Surrogate-model predictions for known or invented materials (not first-principles results).

Formula & Symmetry & System & Functional & Remark & Ionization potential (IP) [eV] \\
\hline
CuGaTeS & I212121 & (100) surface & ML-r²SCAN & - & 5.09 \\
post-titanite CaGe2O5 (100) surface & - & - & ML-r²SCAN & - & 6.97 \\
NaBS2 & P41212 & (100) surface & ML-r2SCAN+rVV10 & - & 5.47 \\
Fr2CrS2 (101) surface & Ibam & - & ML-r2SCAN+rVV10 & - & 1.76 \\
YAgSeS (012) surface & P21 & - & ML-r2SCAN+rVV10 & - & 5.52 \\
TiV2O7 (010) surface & Pc & - & ML-r²SCAN & - & 8.38 \\
Ag2CdGeSe2S2 (100) surface & C2 & - & ML-r²SCAN & - & 5.33 \\
SnTaO3F (001) surface & P21/c & - & ML-r2SCAN+rVV10 & - & 6.50 \\
YMgFeO4 & R3m & (11-20) surface & ML-r2SCAN+U & - & 5.09 \\
N6Br6 (101) surface & P21/c & - & ML-r2SCAN+rVV10 & - & 6.97 \\
LuBiO4 (001) surface & P4/nbm & - & ML-r²SCAN & - & 7.20 \\
SrZr2O5 & Cmcm & (010) surface & ML-r²SCAN & - & 5.70 \\
Cd6Ga2S9 (100) surface & P-4n2 & - & ML-r²SCAN & - & 6.39 \\
K7Pr7MnGe13Se36 & P21 & (001) surface & ML-r²SCAN & 4f levels left out & 4.68 \\
YAlO3 & Pnma & (010) surface & ML-r²SCAN & - & 5.73 \\
Li2(LuF4)F & I41/amd & (001) surface & ML-r²SCAN & - & 8.06 \\
BaZnSbF (102) surface & P4/nmm & - & ML-r2SCAN+rVV10 & - & 3.33 \\
TlCuUTe3 (010) surface & Cmcm & - & ML-r2SCAN+rVV10 & - & 3.98 \\
Sr24Zr5RuO36 & P-3 & (11-22) surface & ML-r²SCAN & - & 2.43 \\
MgZn2HgH6O7 (001) surface & I-42m & - & ML-r²SCAN & - & 5.88 \\
Ni37Os2O40 (100) surface & P1 & - & ML-r2SCAN+U & - & 4.22 \\
Mg14MnVO16 (101) surface & Pmmm & - & ML-r2SCAN+U+rVV10 & - & 2.68 \\
LiInO2 (lithium indium oxide) & P63mc & (10-10) face & ML-r²SCAN & - & 5.72 \\
Na3OI (001) surface & Pnma & - & ML-r²SCAN & - & 3.77 \\